These calculated values have been blurred a little, so none is exact

Calculations on C replacing an O atom next to Ti replacing a Hf atom in monoclinic HfO2 with approximate HSE06 yield a pair binding energy at total charge +2 of 2.02 eV.
Calculations on the Be_Ga-F_N pair in hexagonal GaN with approximate HSE06 yield a binding energy for Be_Ga(-1) + F_N(0) → Be_Ga–F_N(-1) of 1 eV.
Calculations on Li interstitial [+1] in YF3 (Pnma) (orthorhombic) with approximate r2SCAN yield a migration barrier (along [0 1 0]) of 0.85 eV.
With approximate HSE06, we obtain for Al on Si's site next to B on C's site in 3C-SiC a complex binding energy for total charge -1 of 0.19 eV.